A fitted model's guesses

Task: estimate the ML-r²SCAN result for HfCaNa₂O₄ (#10).
Answer: electronic contribution to the dielectric constant from r2SCAN 3.35

Task: estimate the ML-r2SCAN+U and HSE06 result for ZnLuBF6 (C2).
Answer: ion-clamped dielectric constant 2.11

Q: What does ML-HSE give for Hg₂SnCu₃Tl₂O₇ (#15)?
A: The ion-clamped dielectric constant is 5.49.

Task: estimate the ML-r²SCAN result for Cu₉Zn₅Sb₃Te₄S₁₀ (#5).
Answer: electronic contribution to the dielectric constant from r2SCAN 11.4